For Fe0.79Ni0.21, the room-temperature ML-estimated characteristic Debye temperature is 360 kelvins. For Ba2Ga0.05In0.95NbMo0.02O6.06, the room-temperature ML-estimated dielectric constant is 30.2. For F2, the room-temperature ML-estimated band gap energy is 6.19 electron-volts. For Au1 Ni1 Sn1, the room-temperature ML-estimated melting point is 883 K.